Estimates, from a fitted model

Table. ML-estimated shear modulus [gigapascals].
CsAl3GaCo4, 39.7
Zn0.3Hg0.7, 12.7
Fe0.9Ni0.1, 68
Ti6GaGeO4, 87
B6Pt24Rh, 66
SrAgF3, 22.1
AlH10N2Cl5O, 7.5
PPd5, 44.5
Os0.9Pd0.1S1.95, 86
MnPdP2O7, 33.6
Mg3Sb1.4179Nb0.0746Bi0.4975O0.01, 15.6
Ba2IrHfO6, 75
Tb2Se3, 34.3
NbC0.9351Au0.0289 (Fm-3m), 185
Mn3Ga2Si3O12, 84
TeGe4N4, 50